{"formula": "LaInSn₂", "sg": "P4/mmm", "xc": "ML-r2SCAN+rVV10", "Im ε_inter at ħω = 2 eV": 18}
{"formula": "Li₃BaGe₂", "sg": "C2/m", "xc": "ML-DFT-r2SCAN", "Im ε_inter at ħω = 2 eV": 9}
{"formula": "Sr₂ScNi₇P₃", "sg": "I-4m2", "xc": "ML-DFT-r2SCAN", "Im ε_inter at ħω = 2 eV": 14}
{"formula": "InFe₂Co", "sg": "P4/mmm", "xc": "ML-DFT-r2SCAN", "Im ε_inter at ħω = 2 eV": 19}
{"formula": "Ce₂Rh₄SiAs₃", "sg": "P-4m2", "xc": "ML-DFT-r2SCAN", "Im ε_inter at ħω = 2 eV": 15}
{"formula": "Ge3Pt", "sg": "I4/mmm", "xc": "ML-DFT-r2SCAN", "Im ε_inter at ħω = 2 eV": 29}
{"formula": "Mo₂RhLa₃", "sg": "P4mm", "xc": "ML-DFT-r2SCAN", "Im ε_inter at ħω = 2 eV": 25}
{"formula": "Y₂Pd₃Al", "sg": "P6₃/mmc", "xc": "ML-DFT-r2SCAN", "Im ε_inter at ħω = 2 eV": 19}
{"formula": "La₂Er₃TmGa₂C₂", "sg": "Fm-3m", "xc": "ML-DFT-r2SCAN", "Im ε_inter at ħω = 2 eV": 19}
{"formula": "Ca₅ZnGa₂Ag", "sg": "Cmmm", "xc": "ML-DFT-r2SCAN", "Im ε_inter at ħω = 2 eV": 9}
{"formula": "Hf₃Ta₅Ga₈Bi₃As", "sg": "P4/mmm", "xc": "ML-DFT-r2SCAN", "Im ε_inter at ħω = 2 eV": 23}
{"formula": "Mg₃W₂", "sg": "R-3c", "xc": "ML-DFT-r2SCAN", "Im ε_inter at ħω = 2 eV": 23}
{"formula": "La₃Sn₂Ge₂", "sg": "Immm", "xc": "ML-DFT-r2SCAN", "Im ε_inter at ħω = 2 eV": 16}
{"formula": "TiPd₆Al₂", "sg": "C2/m", "xc": "ML-DFT-r2SCAN", "Im ε_inter at ħω = 2 eV": 23}
{"formula": "Fe₃IrAu₆", "sg": "R3m", "xc": "ML-DFT-r2SCAN", "Im ε_inter at ħω = 2 eV": 19}
{"formula": "YSiPd₉Se₂S₄", "sg": "Pmm2", "xc": "ML-DFT-r2SCAN", "Im ε_inter at ħω = 2 eV": 15}
{"formula": "Sr₂Mg₃Ni₁₅", "sg": "Cmmm", "xc": "ML-DFT-r2SCAN", "Im ε_inter at ħω = 2 eV": 18}
{"formula": "La₃Y₂Te₁₀Pd₂Se", "sg": "P1", "xc": "ML-DFT-r2SCAN", "Im ε_inter at ħω = 2 eV": 11}
{"formula": "Sr₆Ca₃Mg₁₁Zn₂₂", "sg": "Pmm2", "xc": "ML-DFT-r2SCAN", "Im ε_inter at ħω = 2 eV": 14}
{"formula": "TbNiPt₂", "sg": "P4/nmm", "xc": "ML-DFT-r2SCAN", "Im ε_inter at ħω = 2 eV": 23}
{"formula": "La₄Mo₃O₁₀", "sg": "I4/mmm", "xc": "ML-DFT-r2SCAN", "Im ε_inter at ħω = 2 eV": 3.3}
{"formula": "Ho3Os4W13", "sg": "Pm-3n", "xc": "ML-DFT-r2SCAN", "Im ε_inter at ħω = 2 eV": 31}
{"formula": "LiGaSn", "sg": "R3", "xc": "ML-DFT-r2SCAN", "Im ε_inter at ħω = 2 eV": 33}
{"formula": "CAl₁₁", "sg": "P6/mmm", "xc": "ML-DFT-r2SCAN", "Im ε_inter at ħω = 2 eV": 28}